A fitted model's guesses.

ML-r2SCAN run on CeIrSiH (R3m) finished: plasma frequency = 2.37 eV
ML-r²SCAN+rVV10 run on hexagonal Hf(0001)/tetragonal Zr₃Te(101) (remark: this method failed a lab check) finished: work of separation = 3.21 J/m²
ML-r²SCAN+rVV10 run on Cmcm CsCuO(110) on P63mc CdS(10-10) (remark: this method failed a lab check) finished: work of separation = 0.34 J/m²
ML-r2SCAN run on Y2AuGaO5 (P31m) finished: electron effective mass = 0.59 m_e